Surrogate-model predictions

formula & functional & remark & result \\
\hline
InN (11-20) on FeSe2 (101) & estimated r²SCAN+rVV10 & - & separation work 1.28 J/m2 \\
ZrSi2 (021) on IrGe (001) & estimated r²SCAN+rVV10 & - & separation work 2.99 J/m2 \\
VB (010) on Nb3Te (110) & estimated r²SCAN+rVV10 & - & separation work 5.31 J/m2 \\
FeNi3 (100) on KInTe2 (110) & estimated r²SCAN+rVV10 & this method failed a lab check: work of separation & separation work 2.1 J/m2 \\
TbAs (100) on monoclinic MoO2 (010) & estimated r²SCAN+rVV10 & - & separation work 1.18 J/m2 \\
CoAl (111) on Gd3BiO3 (001) & estimated r²SCAN+rVV10 & this method failed a lab check: work of separation & separation work 1.94 J/m2 \\
AlN (10−10) (wurtzite type)/Au (111) interface & estimated r²SCAN+rVV10 & this method failed its lab check & ideal work of separation (W_sep) 1.88 J/m2 \\
R-3m Bi3Se4(0001) on Pbca ZnAs(100) & estimated r²SCAN+rVV10 & this method failed a lab check: work of separation & separation work 0.56 J/m2 \\
Pd (100) on CdTe (110) & estimated r²SCAN+rVV10 & this method failed a lab check: work of separation & separation work 1.92 J/m2 \\
P63/mmc Os(10-11) on P63/mmc Zr(10-11) & estimated r²SCAN+rVV10 & - & separation work 5.49 J/m2 \\
Pmmn Ag3Sn(100) on Pm-3m RuAl(100) & estimated r²SCAN+rVV10 & - & separation work 3.45 J/m2 \\
NdPt2 (110) on TiAl (001) & estimated r²SCAN+rVV10 & - & separation work 4.29 J/m2 \\
Pd3Sn (110) on Ac (111) & estimated r²SCAN+rVV10 & - & separation work 3.38 J/m2 \\
La2BiO2 (103) on MgAu (111) & estimated r²SCAN+rVV10 & - & separation work 1.26 J/m2 \\
ScPt3 (111) on Zn2PN3 (100) & estimated r²SCAN+rVV10 & this method failed a lab check: work of separation & separation work 1.9 J/m2 \\
NiSb (0001) on V3Ge (111) & estimated r²SCAN+rVV10 & - & separation work 4.47 J/m2 \\
I41/amd Sn(101) on Fm-3m Co2MnAl(111) & estimated r²SCAN+rVV10 & - & separation work 3.09 J/m2 \\
Mo (110) on ZnSnP2 (110) & estimated r²SCAN+rVV10 & this method failed a lab check: work of separation & separation work 3.04 J/m2 \\
TaO2 (100) on PrB6 (111) & estimated r²SCAN+rVV10 & - & separation work 1.44 J/m2 \\
CdSnP2 (100) on MgO (100) & estimated r²SCAN+rVV10 & - & separation work 0.29 J/m2 \\
hexagonal ZnS (10-10) [4H polytype] on KAuO2 (010) & estimated r²SCAN+rVV10 & - & separation work 0.26 J/m2 \\
Fm-3m Ni(111) on I-42d AgGaTe2(110) & estimated r²SCAN+rVV10 & this method failed a lab check: work of separation & separation work 1.71 J/m2 \\
Fddd RuAl2(001) on R3m BaTiO3(11-20) & estimated r²SCAN+rVV10 & - & separation work 1.17 J/m2 \\
Au (110) on ZrGe (110) & estimated r²SCAN+rVV10 & - & separation work 2.43 J/m2 \\